## tetragonal Nb$_3$Ir$_3$Pt$_2$ (P4$_2$/n, #86)
ML-DFT (r2SCAN) results
interband contribution to ε$_2$ at 2 eV: 33.1

## monoclinic Au$_5$Ge$_2$Te$_2$ (C2/m, #12)
ML-DFT (r2SCAN) results
interband contribution to ε$_2$ at 2 eV: 21.0

## monoclinic La$_4$InNi$_4$PdRh$_2$ (Cm, #8)
ML-DFT (r2SCAN) results
interband contribution to ε$_2$ at 2 eV: 21.8

## orthorhombic ScZr$_3$Co$_4$ (Pmmm, #47)
ML-DFT (r2SCAN) results
interband contribution to ε$_2$ at 2 eV: 16.2

## tetragonal ordered TaW$_{0.5}$Mo$_{1.5}$ (P4mm, #99)
ML-DFT (r2SCAN) results
interband contribution to ε$_2$ at 2 eV: 22.2

## orthorhombic LaNiCu (Pmma, #51)
ML-DFT (r2SCAN) results
interband contribution to ε$_2$ at 2 eV: 19.8

## orthorhombic Rh$_3$Al$_5$ (Cmmm, #65)
ML-DFT (r2SCAN) results
interband contribution to ε$_2$ at 2 eV: 12.2

## tetragonal Sr$_2$Pb$_4$Bi$_3$F$_2$ (I4/mmm, #139)
ML-r²SCAN+rVV10 results
interband contribution to ε$_2$ at 2 eV: 20.6